formula & method & remark & total dielectric constant (electronic + ionic) \\
\hline
HfO$_{2}$-SiO$_{2}$-Al$_{2}$O$_{3}$ glass (41.9 mol% SiO$_{2}$ and 4.7 mol% Al$_{2}$O$_{3}$, balance HfO$_{2}$) & ML-r2SCAN meta-GGA & a learned potential made the glass & 10.3 \\
In$_{2}$O$_{3}$-SiO$_{2}$-ZnO glass (36.9 mol% SiO$_{2}$ and 9.2 mol% ZnO, balance In$_{2}$O$_{3}$) & ML-r2SCAN meta-GGA & a learned potential made the glass & 12.9 \\